Estimated by a model fitted to DFT

We ran estimated HSE06 on a defect pair of an I dopant on an O site and a H interstitial (I_O–H_i) in ferroelectric orthorhombic hafnia and found that its binding energy of the complex for (I_O-H_i)[+6] from I_O[+5] + H_i[+1] (> 0 is attractive) is -0.51 eV.